ML-r²SCAN, quasi-harmonic to first order gives Y2AlSi in P21/m a direction-averaged linear expansion coefficient αL(300 K) computed with the r2SCAN functional of 9.7 ppm/K.
ML-r²SCAN+U gives rhombohedral perovskite lanthanum orthochromite a mean linear CTE at room temperature of 7.8 ppm/K.
ML-r²SCAN+rVV10 gives Ca5GeP2 in Cmce a mean linear CTE at room temperature of 13.9 ppm/K.
ML-DFT-r2SCAN gives Nb6Sr3Ba3Ge2O24 in P-1 a mean linear CTE at room temperature of 8.3 ppm/K.
ML-DFT-r2SCAN gives alpha-VBiPbO5 a mean linear CTE at room temperature of 12.2 ppm/K.
ML-r²SCAN, quasi-harmonic to first order gives the titanium molybdenum rhenium nitride Ti3Mo2Re3N2 in P63/mmc a direction-averaged linear expansion coefficient αL(300 K) computed with the r2SCAN functional of 5.6 ppm/K.
ML-r²SCAN, quasi-harmonic to first order predicts that the yttrium magnesium gallium germanide YMg2GaGe2 in Pmc21 has a direction-averaged linear expansion coefficient αL(300 K) computed with the r2SCAN functional of 17.0 ppm/K.
ML-r²SCAN+rVV10 predicts that BaCa6Ag9As4P4 in Pm has a mean linear CTE at room temperature of 15.5 ppm/K.
ML-DFT-r2SCAN predicts that Cu24CrTe5S15 in Pmn21 has a mean linear CTE at room temperature of 13.7 ppm/K.
ML-r²SCAN, quasi-harmonic to first order gives Y2PdAl6 in P-3m1 a direction-averaged linear expansion coefficient αL(300 K) computed with the r2SCAN functional of 12.4 ppm/K.
ML-DFT-r2SCAN gives the bismuth gallium oxide Bi3GaO6 in P1 a mean linear CTE at room temperature of 10.3 ppm/K.
ML-r²SCAN, quasi-harmonic to first order predicts that Am2PCl in P63/mmc has a direction-averaged linear expansion coefficient αL(300 K) computed with the r2SCAN functional of 16.0 ppm/K.
ML-r²SCAN+rVV10 gives Sr6Bi3P in P21/c a mean linear CTE at room temperature of 12.5 ppm/K.
ML-DFT-r2SCAN predicts that Sc6Mg5Ga in R3c has a mean linear CTE at room temperature of 13.3 ppm/K.
ML-DFT-r2SCAN gives the niobium cobalt germanide Nb4Co7Ge6 in Im-3m a mean linear CTE at room temperature of 9.4 ppm/K.
ML-r²SCAN+rVV10 gives Cu2CdGeSe4 in P63mc a mean linear CTE at room temperature of 9.2 ppm/K.
ML-DFT-r2SCAN predicts that the potassium sodium indium oxide K2Na3InO4 in P4/n has a mean linear CTE at room temperature of 23.1 ppm/K.
ML-DFT-r2SCAN predicts that Ba3B2Cu2PtO10 in C2/m has a mean linear CTE at room temperature of 9.9 ppm/K.
ML-DFT-r2SCAN gives the cadmium zinc selenide CdZn3Se4 in P-43m a mean linear CTE at room temperature of 7.3 ppm/K.
ML-r²SCAN, quasi-harmonic to first order predicts that the lead cerium sulfide PbCeS in P-1 has a direction-averaged linear expansion coefficient αL(300 K) computed with the r2SCAN functional of 14.9 ppm/K.
ML-r²SCAN+rVV10 gives the lanthanum iron phosphide LaFe5P3 in Cmcm a mean linear CTE at room temperature of 11.0 ppm/K.
ML-r²SCAN, quasi-harmonic to first order gives Ni2HfGa in Fm-3m a direction-averaged linear expansion coefficient αL(300 K) computed with the r2SCAN functional of 12.7 ppm/K.
ML-r²SCAN, quasi-harmonic to first order predicts that the aluminum niobium oxide AlNbO3 in C2/m has a direction-averaged linear expansion coefficient αL(300 K) computed with the r2SCAN functional of 3.2 ppm/K.
ML-r²SCAN, quasi-harmonic to first order predicts that CoFeVDyB in C2 has a direction-averaged linear expansion coefficient αL(300 K) computed with the r2SCAN functional of 8.5 ppm/K.
ML-r²SCAN, quasi-harmonic to first order predicts that Fe14CrSc2Ba4Si9 in P1 has a direction-averaged linear expansion coefficient αL(300 K) computed with the r2SCAN functional of 11.4 ppm/K.
ML-DFT-r2SCAN gives the V-Fe-Co compound VFe3Co4 in Im-3m a mean linear CTE at room temperature of 8.1 ppm/K.
ML-r²SCAN, quasi-harmonic to first order gives CdRhSe2 in C2/m a direction-averaged linear expansion coefficient αL(300 K) computed with the r2SCAN functional of 13.8 ppm/K.
ML-r²SCAN, quasi-harmonic to first order predicts that barium diazenide in I4/mmm has a direction-averaged linear expansion coefficient αL(300 K) computed with the r2SCAN functional of 18.5 ppm/K.
ML-r²SCAN, quasi-harmonic to first order predicts that the tin bismuth lead oxide Sn3Bi4Pb3O18 in P3m1 has a direction-averaged linear expansion coefficient αL(300 K) computed with the r2SCAN functional of 7.1 ppm/K.
ML-r²SCAN, quasi-harmonic to first order gives the strontium calcium germanide Sr2Ca3Ge4 in P21/c a direction-averaged linear expansion coefficient αL(300 K) computed with the r2SCAN functional of 15.1 ppm/K.
ML-r²SCAN, quasi-harmonic to first order predicts that RbBaBi in Pnma has a direction-averaged linear expansion coefficient αL(300 K) computed with the r2SCAN functional of 21.5 ppm/K.
ML-DFT-r2SCAN gives the magnesium tantalum oxide Mg2Ta2O7 in P21/c a mean linear CTE at room temperature of 6.1 ppm/K.